# Machine-learning estimates (not calculations)

RuGa on Ga2AsP(110)
functional: ML-r²SCAN with HSE06 band edges
remark: this method failed a lab check
electron Schottky barrier: 1.15 eV

YCu5 on Si(001), with segregated As
functional: ML-r²SCAN with HSE06 band edges
remark: this method failed a lab check
electron Schottky barrier: 0.20 eV

Nb₃Os on c-BN (110)
functional: ML-r²SCAN with HSE06 band edges
remark: this method failed a lab check
electron Schottky barrier: 2.93 eV

VPd₃ on InAs (100)
functional: ML-r²SCAN with HSE06 band edges
remark: this method failed a lab check
electron Schottky barrier: -0.30 eV

Ni₂Si on ZnO (10-10)
functional: ML-r²SCAN with HSE06 band edges
remark: this method failed a lab check
electron Schottky barrier: -0.14 eV

YCu₂ on InGaP₂ (110)
functional: ML-r²SCAN with HSE06 band edges
remark: this method failed a lab check
electron Schottky barrier: 0.69 eV

Er₃Si₅ on GaN (000-1)
functional: ML-r²SCAN with HSE06 band edges
remark: this method failed a lab check; 4f levels left out
electron Schottky barrier: -0.04 eV

Cr₂AlC on Si (110)
functional: ML-r²SCAN with HSE06 band edges
remark: this method failed a lab check
electron Schottky barrier: 0.42 eV

CuGa₂ on O-terminated diamond (100)
functional: ML-r²SCAN with HSE06 band edges
remark: this method failed a lab check
electron Schottky barrier: 3.61 eV

MgPd on 6H-SiC (0001)
functional: ML-r²SCAN with HSE06 band edges
remark: this method failed a lab check
electron Schottky barrier: 1.25 eV

ScNi₂ on diamond (111)
functional: ML-r²SCAN with HSE06 band edges
remark: this method failed a lab check
electron Schottky barrier: 4.06 eV

ZrSi on SiGe(001)
functional: ML-r²SCAN with HSE06 band edges
remark: this method failed a lab check
electron Schottky barrier: 0.59 eV

NbGe2 on diamond(001)
functional: ML-r²SCAN with HSE06 band edges
remark: this method failed a lab check
electron Schottky barrier: 4.18 eV

LaPt2 on AlGaSb2(110)
functional: ML-r²SCAN with HSE06 band edges
remark: this method failed a lab check
electron Schottky barrier: 0.41 eV

ZrZn on diamond (111)
functional: ML-r²SCAN with HSE06 band edges
remark: this method failed a lab check
electron Schottky barrier: 4.10 eV

LaH₂ on c-BN (110)
functional: ML-r²SCAN with HSE06 band edges
remark: this method failed a lab check
electron Schottky barrier: 2.18 eV

NiZn on GaN (000-1)
functional: ML-r²SCAN with HSE06 band edges
remark: this method failed a lab check
electron Schottky barrier: 1.50 eV

VB₂ on AlAs (001)
functional: ML-r²SCAN with HSE06 band edges
remark: this method failed a lab check
electron Schottky barrier: 0.83 eV

NbSi₂ on GaN (10-10)
functional: ML-r²SCAN with HSE06 band edges
remark: this method failed a lab check
electron Schottky barrier: 0.68 eV

Pt₂Sn₃ on ZnO (0001)
functional: ML-r²SCAN with HSE06 band edges
remark: this method failed a lab check
electron Schottky barrier: -0.19 eV

ZrNi₂Si₂ on Si (111), with O segregation
functional: ML-r²SCAN with HSE06 band edges
remark: this method failed a lab check
electron Schottky barrier: 0.47 eV

LaRu₂ on O-terminated diamond (100)
functional: ML-r²SCAN with HSE06 band edges
remark: this method failed a lab check
electron Schottky barrier: 3.88 eV

HfW₂ on SiGe (100)
functional: ML-r²SCAN with HSE06 band edges
remark: this method failed a lab check
electron Schottky barrier: 0.48 eV

AuCu on InGaP₂ (110)
functional: ML-r²SCAN with HSE06 band edges
remark: this method failed a lab check
electron Schottky barrier: 0.99 eV

Mo₃Si on AlGaN₂ (10-10)
functional: ML-r²SCAN with HSE06 band edges
remark: this method failed a lab check
electron Schottky barrier: 1.75 eV

CoSi on α-Ga₂O₃ (0001)
functional: ML-r²SCAN with HSE06 band edges
remark: this method failed a lab check
electron Schottky barrier: 0.53 eV

IrSn₂ on Ge (110)
functional: ML-r²SCAN with HSE06 band edges
remark: this method failed a lab check
electron Schottky barrier: 0.67 eV

ScNiGa2 on O-terminated diamond(001)
functional: ML-r²SCAN with HSE06 band edges
remark: this method failed a lab check
electron Schottky barrier: 3.51 eV

Cr₃Ga on InP (100)
functional: ML-r²SCAN with HSE06 band edges
remark: this method failed a lab check
electron Schottky barrier: 0.36 eV

TaCr₂ on Si (111)
functional: ML-r²SCAN with HSE06 band edges
remark: this method failed a lab check
electron Schottky barrier: 0.47 eV

YGa₆ on SiGe (100)
functional: ML-r²SCAN with HSE06 band edges
remark: this method failed a lab check
electron Schottky barrier: 0.42 eV

Fe5Si3 on SiGe(001)
functional: ML-r²SCAN with HSE06 band edges
remark: this method failed a lab check
electron Schottky barrier: 0.71 eV